Estimated by a model fitted to DFT

surrogate HSE06 predicts that a vacancy of Si next to interstitial K in α-quartz SiO2 (P3221) has a pairing energy for E$_{F}$ = E$_{v}$ + E$_{g}$/2 (isolated defects minus complex) of 3.82 eV.